ML estimates for real and hypothetical materials (not first-principles results).

Formula & Space group & Functional & Result \\
\hline
RuLa2Ba & No. 160 & ML-DFT (r2SCAN) & lowest plasma frequency ωp 1.57 eV \\
Sn3Au4AgCa2 & No. 115 & ML-DFT (r2SCAN) & Im(ε) at 633 nm 16.2 \\
SrAs2TeS8 & No. 148 & ML-r²SCAN shifted to the HSE06 gap & refractive-index anisotropy at 589 nm 0.52 \\
C15H16ClNO2S & No. 2 & ML-DFT (r2SCAN) & r2SCAN gap without SOC 3.70 eV \\
C7H10Al3FNO12P3 & No. 2 & ML-r²SCAN+rVV10 & predicted volume deformation potential of the band gap aV 0.18 eV \\
HoCu3O4 & No. 215 & ML-DFT (r2SCAN) & cohesive energy per atom 4.96 eV atom⁻¹ \\
ScTa4Be3N7 & Cmmm & ML-DFT (r2SCAN) & Fermi-level density of states 0.096 per eV per atom \\
SmSeO3F & No. 62 & ML-DFT (r2SCAN) & stiffness coefficient c12 22 GPa \\
Mg2HgCl6 & No. 162 & ML-r²SCAN+rVV10 shifted to the HSE06 gap & predicted absorption edge offset above Eg 0.225 eV \\
KCo(WO4)2 & P-1 & ML-r²SCAN+U shifted to the HSE06 gap & optical birefringence (λ → ∞) 0.098 \\
Nb3Rh2Au & P4/mmm & ML-DFT (r2SCAN) & Im ε_inter at ħω = 1.25 eV 36.0 \\
Ga5ZnFe2 & No. 84 & ML-DFT (r2SCAN) & total infrared absorption intensity 3574 km/mol \\